compound, symmetry, functional, result
BaZnGa, P-1, ML-DFT (r2SCAN), mean interband ε2 from 800 to 2500 nm 23.9
Y4Ta2Al6Ni3Ir6, P-42m, ML-DFT (r2SCAN), interband ε2 (0.5 eV) 63